Wherever a method is named below, the value is a machine-learned estimate of what it would give, not a calculation or measurement. Some random noise has been added.

As for the 1NN complex of the P-on-O substitution with an extra Na atom between lattice sites in anatase TiO2, the neutral-state binding energy with ML-HSE06 comes out at 1.83 eV.
The table lists the ML-HSE06 neutral complex binding energy for zinc-blende AlAs with a single Cr interstitial sitting right next to interstitial C as about 3.4 eV.
Going by ML-HSE06, the neutral binding energy (referenced to the two isolated neutral defects, positive if pairing is favoured) for a complex of one vanadium atom adsorbed on the sheet and the F-on-Se substitution at nearest-neighbour separation in monolayer MoSe2 should be about 2.6 eV.
We report the ML-HSE06 pair binding strength (energy by which the neutral pair lies below its separate neutral constituents) for a single F atom replacing S and Co at a site normally held by W on neighbouring sites in bulk 2H-WS2 as 2.2 eV.
The ML-HSE06 interstitial binding energy (relative to the existing neutral cluster and a distant neutral interstitial, positive if bound) for a vacancy decorated with one C on adjacent substitutional sites in Ge (Fd-3m) after capturing interstitial W is 4.8 eV.
